ML estimates for possibly hypothetical materials (not calculations).

Crystal & Symmetry & System & Functional & Remark & Result \\
\hline
CaGeO3 & Pnma & interstitial S & an ML model of the study of a defect (r2SCAN, against HSE06's band edges) & further charges may be stable & defect's formation energy in mid-gap, under the growth that favours it 5.95 eV \\
(011) SrCuScO$_{3}$ surface & No. 63 & from the bulk band edges & ML-HSE06 & - & ionization energy 5.31 eV \\
(100) SrNaTeF surface & No. 129 & from the bulk band edges & ML-r2SCAN & - & ionization energy 4.19 eV \\
Ca2MnO4 & I41/acd & Ca migration by the vacancy mechanism, charge: 2, path: the easiest & ML-r2SCAN+U on a learned potential's paths & - & migration barrier 1.57 eV \\
CdSe/Hg$_{0.3125}$Cd$_{0.1875}$Mg$_{0.5}$Se on a (001) InP substrate & - & - & ML-HSE06 + spin-orbit coupling & this method failed a lab check & electron barrier from the first layer into the second 0.14 eV \\
Ni2MgCl6 & Ccce & - & ML-r2SCAN & - & shear modulus 13.9 GPa \\
(102) MgSb$_{2}$Te$_{2}$S$_{2}$ surface & No. 62 & - & ML-r2SCAN & - & surface energy 0.19 J/m2 \\
(21$\bar{3}$1) Cu$_{2}$Sb$_{3}$Te$_{3}$ surface & No. 148 & - & ML-r2SCAN+rVV10 & - & surface energy 0.43 J/m2 \\
AgPTe & No. 62 & - & ML-r2SCAN & - & shear modulus 13.2 GPa \\
glassy La$_{0.62}$Si$_{0.31}$Al$_{0.07}$O$_{x}$ & - & - & ML-HSE06 & a learned potential made the glass & estimated gap with tail states 5.45 eV \\
AlGaN$_{2}$ (000$\bar{1}$)/Pd$_{5}$In$_{3}$ interface & - & - & ML-r2SCAN & - & interface energy 2.14 J/m² \\
Ta(110) on Si-ended La2SiO5(010) (X1 oxyorthosilicate structure) & - & - & ML-r2SCAN+rVV10 & this method failed a lab check & work of separation 1.45 J/m² \\
glassy Si-Mg-Ca-O-N (cation ratio Si:Mg:Ca = 79:16:5, N/(N+O) = 0.12) & - & - & ML-HSE06 & a learned potential made the glass & estimated gap with tail states 4.86 eV \\
amorphous SiO$_{2}$–HfO$_{2}$ dielectric stack incorporating a layer of Mo–In–O with cation fractions of 50% Mo and 50% In & - & - & ML-r2SCAN & a learned potential made the glass; this method failed a lab check; the HfO2 is largely crystalline & threshold shift -0.194 V \\
LaB$_{3}$O$_{6}$ & No. 54 & - & ML-r2SCAN & - & hole mass 3.17 m_e \\
amorphous Ga44Ti35Zr21 oxide & - & - & ML-r2SCAN with HSE06's shift & a learned potential made the glass; this method failed a lab check & estimated Tauc gap 4.35 eV \\